These calculated values have been blurred a little, so none is exact

4H-SiC (space group P63mc), Cl on C's site next to Si on C's site / approximate hybrid DFT (HSE06) / E$_{b}$ (Fermi energy at the conduction band edge, isolated defects minus complex): -0.07 eV
α-quartz silicon(IV) oxide, pair made of a substitutional P impurity at the Si site and a substitutional Sn impurity at the Si site / approximate hybrid DFT (HSE06) (remark: the host may rearrange around P_Si–Sn_Si(-1)) / E$_{b}$ (Fermi energy at the conduction band edge, isolated defects minus complex): 0.64 eV
monoclinic hafnium dioxide, interstitial Ag diffusion, 2+ charge state, unpaired electrons: 1 / approximate DFT (r2SCAN) / barrier to migration along the (1 0 0) plane: 2.8 eV
alpha-gallium mononitride, pair made of a substitutional C impurity at the N site and a substitutional P impurity at the N site / approximate hybrid DFT (HSE06) / E$_{b}$ ($\mathrm{C_{N}}^{×}$ + $\mathrm{P_{N}}^{×}$ → ($\mathrm{C_{N}}$–$\mathrm{P_{N}}$)$^{×}$, isolated defects minus complex): 0.55 eV
c-elemental silicon, pair made of substitutional Ge and a C interstitial / approximate hybrid DFT (HSE06) / (0/+1) CTL above the VBM: -0.01 eV
rhombohedral lanthanum aluminum oxide (space group R-3c), pair made of a H interstitial and a H interstitial / approximate hybrid DFT (HSE06) / E$_{b}$ ($\mathrm{H_{i}}$′ + $\mathrm{H_{i}}^{•}$ → ($\mathrm{H_{i}}$–$\mathrm{H_{i}}$)$^{×}$, isolated defects minus complex): 2.39 eV
beta-trisilicon tetranitride (space group P6$_{3}$/m), pair made of a substitutional Mg impurity at the Si site and a H interstitial / approximate hybrid DFT (HSE06) / E$_{b}$ ($\mathrm{Mg_{Si}}$′ + $\mathrm{H_{i}}^{•}$ → ($\mathrm{Mg_{Si}}$–$\mathrm{H_{i}}$)$^{×}$, isolated defects minus complex): 1.26 eV
corundum (aluminium oxide), pair made of a substitutional Ge impurity at the Al site and an O vacancy defect / approximate hybrid DFT (HSE06) (remark: Ge_Al–v_O can rearrange into a lower defect) / E$_{b}$ ($\mathrm{Ge_{Al}}^{•}$ + $\mathrm{v_{O}}^{••}$ → ($\mathrm{Ge_{Al}}$–$\mathrm{v_{O}}$)$^{•••}$, isolated defects minus complex): -0.97 eV
C (space group Fd-3m), Al on C's site next to a vacancy of C / approximate hybrid DFT (HSE06) / E$_{b}$ (neutral pair from neutral constituents, isolated defects minus complex): 7.15 eV
monoclinic ZrO2 (space group P21/c), Mg on Zr's site next to Mg on Zr's site / approximate hybrid DFT (HSE06) / E$_{b}$ (Fermi energy at mid-gap, isolated defects minus complex): -0.54 eV
zinc-blende gallium monophosphide, interstitial vanadium diffusion, 2+ charge state, unpaired electrons: 3 / approximate DFT (r2SCAN) / energy barrier for three-dimensional migration: 2.09 eV
α-tin(II) oxide, pair made of a substitutional Ga impurity at the Sn site and an O vacancy defect / approximate hybrid DFT (HSE06) / (-1/+1) CTL above the VBM: 0.58 eV
wurtzite zinc monoxide (space group P6$_{3}$mc), pair made of a substitutional N impurity at the O site and a substitutional S impurity at the O site / approximate hybrid DFT (HSE06) (remark: N_O–S_O can rearrange into a lower defect) / (+2/+3) CTL above the VBM: -0.14 eV
bixbyite indium sesquioxide, pair made of a substitutional N impurity at the O site and a substitutional Ti impurity at the In site / approximate hybrid DFT (HSE06) / (+2/+3) CTL above the VBM: 1.05 eV
Y2O3 (space group Ia-3), W migration by the interstitial mechanism, bixbyite, charge +6 / approximate DFT (r2SCAN) (remark: In r2SCAN a form with the displaced host atom further from the guest, or the host further rearranged, lies up to 0.9 eV below the lowest compact form) / energy barrier for three-dimensional migration: 2.14 eV
monoclinic gallia, pair made of a substitutional N impurity at the O site and a substitutional Zr impurity at the Ga site / approximate hybrid DFT (HSE06) / (0/+1) CTL above the VBM: 1.67 eV
BN (space group F-43m), O on N's site next to O on N's site / approximate hybrid DFT (HSE06) / E$_{b}$ (Fermi energy at the valence band edge, isolated defects minus complex): -0.84 eV
rutile tin(IV) oxide (space group P4$_{2}$/mnm), pair made of a substitutional Ta impurity at the Sn site and a Sn vacancy defect / approximate hybrid DFT (HSE06) (remark: the host may rearrange around Ta_Sn–v_Sn(0); Ta_Sn–v_Sn can rearrange into a lower defect) / (-2/0) CTL above the VBM: 1.81 eV
cubic scandium(III) oxide (space group Ia-3), pair made of a substitutional Mg impurity at the Sc site and a Sc vacancy defect / approximate hybrid DFT (HSE06) (remark: Mg_Sc–v_Sc(-4) may not be converged) / (-4/-1) CTL below the CBM: 3.89 eV
cuprite dicopper oxide, interstitial Ti diffusion, 2+ charge state / approximate DFT (r2SCAN) (remark: At the lowest form or the saddle a carrier is only weakly bound, and spreads over much of the supercell; The lowest form's or the saddle's largest moves, in the smaller cell and then in HSE06, add up to over 0.8 Å, so HSE06's value is less sure; At the highest saddle the closed shell isn't the lowest electronic state) / energy barrier for three-dimensional migration: 0.88 eV
alpha-quartz GeO2 (space group P3121), Hf on Ge's site next to a vacancy of Ge / approximate hybrid DFT (HSE06) / (-1/0) CTL above the VBM: 3.33 eV
indium gallium zinc oxide (space group P2/m), pair made of a substitutional W impurity at the In site and an In vacancy defect, chemically ordered alloy / approximate hybrid DFT (HSE06) (remark: W_In(+3) may not be converged) / E$_{b}$ ($\mathrm{W_{In}}^{•••}$ + $\mathrm{v_{In}}$′′ → ($\mathrm{W_{In}}$–$\mathrm{v_{In}}$)$^{•}$, isolated defects minus complex): 3.23 eV
rutile titanium(IV) oxide, interstitial Cr diffusion, 3+ charge state, unpaired electrons: 3 / approximate hybrid DFT (HSE06) (remark: By the program's test, r2SCAN's top is a crossing of two electronic states, and not a smooth saddle) / E$_{mig}$ along [0 0 1]: 1.43 eV
HfZrO4 (space group Pc), Ga on Hf's site next to N on O's site, an ordered alloy / approximate hybrid DFT (HSE06) (remark: Ga_Hf–N_O(-4) can rearrange into a lower defect; some electrons of Ga_Hf–N_O(-4) may be the host's own; the host may rearrange around Ga_Hf–N_O(-4); some electrons of Ga_Hf(-3) may be the host's own; the host may rearrange around Ga_Hf(-3)) / E$_{b}$ (Fermi energy at the conduction band edge, isolated defects minus complex): -0.73 eV